K3GaS3 (C2/c)
functional: ML-r2SCAN+rVV10
compression modulus: 23 GPa

FrYbTe2 (R-3m)
functional: ML-r2SCAN+rVV10
compression modulus: 28 GPa

In₂Cu₁₁Te₂F₁₅ (P6̄m2)
functional: ML-r²SCAN
compression modulus: 60 GPa

Ba13Zn6Ga3Pd2Au5 (Fmmm)
functional: ML-r²SCAN
compression modulus: 30 GPa